Crystal & Space group & System & Functional & Remark & (0/+1) donor level above the valence band [eV] \\
\hline
garnet-type Ca3In2Ge3O12 & - & Cl dopant on an O site & ML-HSE & further charges may be stable & 4.4 \\
magnesia & P6_3mc & Ti dopant on a Mg site & ML-r²SCAN with HSE06 band edges & further charges may be stable & 4.9 \\
Sr2Be3Si2Sn3P10 & I-42d & P on the Be site & ML-DD-RSH-CAM & further charges may be stable & 1.2 \\
fluorite thorium oxide & - & F dopant on an O site & ML-r²SCAN with HSE06 band edges & further charges may be stable & 5.6 \\
Ag2GaAlO4 & P-3m1 & Cl dopant on an O site & ML-r²SCAN with HSE06 band edges & further charges may be stable & 2.4 \\
Cu2MgSiSe3S & Cm & Ga dopant on a Cu site & ML-HSE & further charges may be stable & 1.2 \\
Sr2CaO3 & P-3m1 & La dopant on a Ca site & ML-HSE & further charges may be stable & 4.9 \\
AgC3N2H6S & P-1 & O dopant on a N site & ML-r²SCAN with HSE06 band edges & further charges may be stable & 2.1 \\
SrSn(BO3)2 & R-3 & N dopant on an O site & ML-r²SCAN with HSE06 band edges & further charges may be stable & 1.5 \\
BaGa2Si2O8 & C2/c & Zn on Ga's site & ML-r²SCAN with HSE06 band edges & further charges may be stable & 1.0 \\
ordered Hg0.125Zn0.875Te & F-43m & Ir dopant on a Hg site & ML-r²SCAN with HSE06 band edges & further charges may be stable & 0.3 \\
Cu2MgSiSe2S2 & Fmm2 & C dopant on a Si site & ML-r²SCAN with HSE06 band edges & further charges may be stable & 0.3 \\